Formula & Functional & Remark & E [GPa] \\
\hline
amorphous (TiO2)0.646(Nb2O5)0.266(ZnO)0.089 & ML-r2SCAN+rVV10 & a learned potential made the glass & 96 \\
amorphous (La2O3)0.62(Li2O)0.38 & ML-r2SCAN+rVV10 & a learned potential made the glass & 73 \\
amorphous Si77Al23 oxynitride with 50% N & ML-r2SCAN+rVV10 & a learned potential made the glass & 171 \\
amorphous La0.7Zr0.15Hf0.15O0.79N0.57 & ML-r2SCAN+rVV10 & a learned potential made the glass & 84 \\
amorphous Si82Zr18 oxynitride with 10% N & ML-r2SCAN+rVV10 & a learned potential made the glass & 81 \\
amorphous B32P27Si21Al20 oxide & ML-r2SCAN+rVV10 & a learned potential made the glass & 52 \\
amorphous As28S72 (at.%) & ML-r2SCAN+rVV10 & a learned potential made the glass & 12 \\
amorphous Zr0.43La0.33Mg0.24O0.55N0.7 & ML-r2SCAN+rVV10 & a learned potential made the glass & 103 \\
amorphous Si0.54Ca0.46O1.16N0.25 & ML-r2SCAN+rVV10 & a learned potential made the glass & 87 \\
amorphous Hf0.82Al0.14Sc0.04O1.74N0.11 & ML-r2SCAN+rVV10 & a learned potential made the glass & 155 \\
amorphous (SiO2)0.633(Al2O3)0.152(K2O)0.114(ZrO2)0.101 & ML-r2SCAN+rVV10 & a learned potential made the glass & 58 \\
amorphous Ga53Si28As19 oxide & ML-r2SCAN+rVV10 & a learned potential made the glass & 70 \\